crystal	space group	system	functional	lattice thermal conductivity (c) [W/(m K)]
Ga6Zn2Ca7O18	#4	at 300 K	ML-r²SCAN	1.84
Cu6Tl2Ti5BaCs2S15	#4	at 300 K	ML-r²SCAN	0.46
TaIrMgO6	#102	at 300 K	ML-r²SCAN	9.5
SrAl4Se7	Pmn21	at 300 K	ML-r²SCAN	0.63
Ag2AlGaTe4	I-42m	at 300 K	ML-r2SCAN+rVV10	1.20
Fe2(TeO4)3	R-3	at 300 K	ML-r2SCAN+U	5.7
AsP2	Cmc21	at 300 K	ML-r²SCAN	4.0
Cu2Co3Ti2TeO6	#143	at 300 K	ML-r²SCAN	1.58
Sn16PoS31	#160	at 300 K	ML-r2SCAN+rVV10	1.94
ordered FrIn0.5Ga0.5Te2	#121	at 300 K	ML-r2SCAN+rVV10	1.26
PbK2Ge2O7	#15	at 300 K	ML-r²SCAN	1.59
ZrGdO4	#15	at 300 K	ML-r²SCAN	5.9